ML-r2SCAN+rVV10 with HSE06 band edges predicts that Au_{i} in tetragonal Au2CaS2 in I41/amd (remark: further charges may be stable) has an acceptor ionization energy (0/-1) of 1.8 eV. ML-r2SCAN with HSE06 band edges predicts that a LaH2/AlGaN2(000-1) Schottky contact (remark: this method failed a lab check) has an n-SBH of 2.0 eV. an ML model of a dielectric-dependent hybrid+SOC predicts that the PbTiO3/NaNbO3 heterojunction (substrate: KNbO3(001)) (remark: this method failed a lab check) has a hole barrier from PbTiO3 into NaNbO3 of 1.0 eV. ML-DFT-HSE06 gives delta-bismuth triborate a high-frequency dielectric constant of 3.9. ML-G0W0 with spin-orbit coupling gives orthorhombic Al2N6W3 in Cmcm a predicted band gap of 1.0 eV. ML-DFT-HSE06 predicts that tetragonal GeMoSn in I4mm has a predicted band gap of 0.0 eV. ML-DFT-r2SCAN predicts that Hf5Si3 on Si(111), with segregated Li has an energy per unit interface area of 0.8 J/m². ML-DFT-r2SCAN predicts that the hexagonal MnN3Sr3(0001) surface in P63/m has an electron work function of 2.6 eV.